Estimates, from a fitted model

For each compound: ML-estimated bandgap [electronvolts]; ML-estimated Young's modulus [GPa]; ML-estimated point of fusion [K]; ML-estimated volume per atom V₀ [Å³]
TiS₀.₀₁₇₂O₀.₄₁₂₈N | 1.6, 284, 2000, 10.52
SrY₂S₄ | 3.0, 84, 1900, 24.1
barium zinc orthosilicate | 5.8, 99, 1700, 14.64
BaKAlS₃ (Pnma, no. 62) | 4.1, 38.6, 1300, 27.6
CsCu₂TeS₆ | 1.8, 37.9, 800, 24.4
Rb₁₀Na₂Mn₃S₃O₁₈ | 4.2, 46.3, 1100, 17.21
CdTe₀.₉₅S₀.₀₅ | 1.5, 38.3, 1300, 32.9
PTeSe₂Bi | 0.61, 38.1, 800, 27.9
Y₂NiSnO₆ | 3.5, 199, 2200, 11.99
SrCuBrF | 3.3, 58, 1100, 19.87
Hf₁₃Mn₄O₃₀ | 4.1, 214, 2300, 12.15
In1.6Al0.4Se3 | 2.0, 41.4, 1200, 27.6
Cd₃Sb₁.₇₇P₀.₂₃ | 0.22, 39.1, 770, 28.0
NaTaV₄B₂O₁₆ | 2.7, 71, 1200, 13.61
Na₆HgSe₄ | 2.1, 33.1, 1100, 25.7
RbYSn₂O₆ | 3.9, 214, 1900, 13.51